These calculated values have been blurred a little, so none is exact

α-CaF2, vacancy-hydrogen pair (Va_Ca–H_i) by approximate HSE06 -> (0/−) defect level below the bottom of the conduction band 7.51 eV
4H-SiC, phosphorus-carbon pair (P_Si–C_i) by approximate HSE06 -> (2+/+) defect level below the bottom of the conduction band 2.33 eV
zinc-blende GaAs, arsenic-carbon pair (As_Ga–C_As) by approximate HSE06 -> (+/0) defect level below the bottom of the conduction band 0.67 eV
diamond-cubic Ge [#227], indium-sulfur pair (In_Ge–S_Ge) by approximate HSE06 (remark: a level of In_Ge–S_Ge(-1) may be missing) -> (0/−) defect level below the bottom of the conduction band -0.22 eV
HfZrO4 [Pc], C on O's site next to Ga on Hf's site, an ordered alloy by approximate HSE06 -> (+/3−) defect level below the bottom of the conduction band 1.69 eV
wurtzite GaN [#186], manganese-hydrogen pair (Mn_Ga–H_i) by approximate HSE06 (remark: at or just beyond a band edge in HSE06) -> (0/−) defect level below the bottom of the conduction band -0.51 eV
o-HfO2 [#29], silicon-vacancy pair (Si_Hf–Va_O) by approximate HSE06 -> (−/2−) defect level below the bottom of the conduction band 1.01 eV
α-quartz SiO2 [#154], arsenic-vacancy pair (As_Si–Va_O) by approximate HSE06 -> (0/−) defect level below the bottom of the conduction band 2.24 eV